Estimated by a model fitted to DFT

| Crystal | Symmetry | Case | Theory | Result |
|---|---|---|---|---|
| cubic diamond (C) | - | P_C-Te_C pair | ML-estimated HSE06 | binding energy (positive if they attract) (Fermi level at mid-gap) -1.54 eV |
| m-HfO₂ | - | Lu_Hf-Mg_Hf pair | ML-estimated HSE06 | binding energy (positive if they attract) (Lu_Hf(-1) + Mg_Hf(+1) → Lu_Hf–Mg_Hf(0)) 0.74 eV |
| monoclinic GaInO₄Zn | P2/m | Sc_In-Fᵢ pair, ordered alloy | ML-predicted HSE06 | binding energy (positive if they attract) (Sc_In(0) + F_i(+1) → Sc_In–F_i(+1)) 0.38 eV |
| 4H-CSi | P6₃mc | Pt_C-Coᵢ pair | estimated HSE06 | binding energy (positive if they attract) (Pt_C(+2) + Co_i(+1) → Pt_C–Co_i(+3)) -0.16 eV |
| wurtzite GaN | P6₃mc | C_N-Mnᵢ pair | ML-estimated HSE06 | binding energy (positive if they attract) (C_N(-1) + Mn_i(+2) → C_N–Mn_i(+1)) 1.77 eV |
| CuAu-I ordered In₀.₅Ga₀.₅As | - | Ge_Ga-V_Ga pair, ordered alloy | ML-predicted HSE06 | binding energy (positive if they attract) (Ge_Ga(+1) + v_Ga(-3) → Ge_Ga–v_Ga(-2)) 0.84 eV |
| sphalerite SeZn | - | C_Se-S_Se pair | ML-HSE06 | binding energy (positive if they attract) (C_Se(0) + S_Se(0) → C_Se–S_Se(0)) 0.24 eV |
| m-O₂Zr | - | Hf_Zr-Li_Zr pair | ML-predicted HSE06 | binding energy (positive if they attract) (Hf_Zr(0) + Li_Zr(-3) → Hf_Zr–Li_Zr(-3)) 0.05 eV |